| Compound | Space group | Case | Functional | ΔE_H (RPBE) [eV] |
|---|---|---|---|---|
| Zr₂Co₃Cu | P6₃/mmc | (303̄1)-oriented surface | ML-RPBE | -0.72 |